Estimates, from a fitted model

Columns: ML-estimated Debye temperature [K]; ML-estimated thermal conductivity k [W m⁻¹ K⁻¹]; ML-estimated Vickers hardness [HV]; ML-estimated volume per atom [Å³ per atom]; ML-estimated Young's modulus [gigapascals]
GdSi₁₃ | 499, 18.5, 748, 18.97, 132
K2SiSe3 | 171, 0.94, 104, 30.7, 20.2
Er6CoS2 | 219, 1.48, 375, 23.1, 90
IrSi₂Yb | 260, 12.1, 777, 16.91, 148
LuFeGa2 | 289, 8.4, 591, 16.87, 138
Ho₂Ni₂O₇Ti | 484, 2.52, 1086, 11.14, 216
Si₀.₀₅Ge₀.₉₅ | 370, 15.4, 695, 22.5, 117
BaNiO₄Y | 374, 2.22, 824, 13.39, 152
CoSTa (Pbca) | 363, 4.53, 908, 14.22, 231
GaSe₃Si | 210, 2.20, 244, 23.8, 46.9
GdPt₁.₄₆Zn₀.₅₄ | 225, 14.6, 526, 19.07, 132
KCaF3 | 419, 4.44, 92, 16.75, 70
VTeH₇C₂FO₅ | 283, 1.45, 202, 10.08, 29.3
Ir₆Sr | 309, 30.5, 543, 16.82, 319
Ag0.88Li0.12F | 189, 0.75, 110, 14.41, 33.2
AlPbPd₂ | 166, 16.4, 266, 17.10, 60